# Estimates from a network trained on simulations for materials that may not exist (not first-principles results)

We ran ML-r2SCAN on Sc3Si2O8Cl in C2/c (at 300 K) and found that its lattice thermal diffusivity α_L is 1.6 mm²/s.
When BeSnN2 in I-42d (at 300 K) is calculated with ML-r2SCAN, the lattice thermal diffusivity α_L is 12 mm²/s.
We ran ML-r2SCAN on Al₈ZrC₇ in R-3m (absolute temperature 300 K) and found that its lattice thermal diffusivity α_L is 8 mm²/s.
We ran ML-r2SCAN+rVV10 on AgCa4O4Br in P4/n (at 300 K) and found that its lattice thermal diffusivity α_L is 1.5 mm²/s.
We ran ML-r2SCAN on V₃GaNiS₈ in R3m (absolute temperature 300 K) and found that its lattice thermal diffusivity α_L is 2.2 mm²/s.
We ran ML-r2SCAN on Sr3GaAs3 in P63/m (at 300 K) and found that its lattice thermal diffusivity α_L is 1.8 mm²/s.
When BeCs₂O₂ in P2₁/c (absolute temperature 300 K) is calculated with ML-r2SCAN, the lattice thermal diffusivity α_L is 0.38 mm²/s.
When dysprosium oxide in Ia-3 (absolute temperature 300 K) is calculated with ML-r2SCAN, the lattice thermal diffusivity α_L is 6 mm²/s.
When ordered S₂Si₀.₅Ge₀.₅ in R-3m (absolute temperature 300 K) is calculated with ML-r2SCAN, the lattice thermal diffusivity α_L is 5 mm²/s.
We ran ML-r2SCAN+rVV10 on HgKSbBr₆ in P312 (absolute temperature 300 K) and found that its lattice thermal diffusivity α_L is 0.30 mm²/s.
When Hg₇Cd₈SrO₁₆ in C2/c (absolute temperature 300 K) is calculated with ML-r2SCAN, the lattice thermal diffusivity α_L is 1.7 mm²/s.
We ran ML-r2SCAN on PbFCl-type ErOCl (absolute temperature 300 K) and found that its lattice thermal diffusivity α_L is 2.3 mm²/s.
We ran ML-r2SCAN on Lu₃Gd₂O₆F₃ in P-1 (absolute temperature 300 K) and found that its lattice thermal diffusivity α_L is 1.3 mm²/s.
When Ti₁₂CSe₃O₃₂ in Cm (absolute temperature 300 K) is calculated with ML-r2SCAN, the lattice thermal diffusivity α_L is 1.2 mm²/s.
When copper(III) oxide in Fdd2 (absolute temperature 300 K) is calculated with ML-r2SCAN, the lattice thermal diffusivity α_L is 10 mm²/s.
When ScPSe₃Te in P-1 (absolute temperature 300 K) is calculated with ML-r2SCAN+rVV10, the lattice thermal diffusivity α_L is 1.1 mm²/s.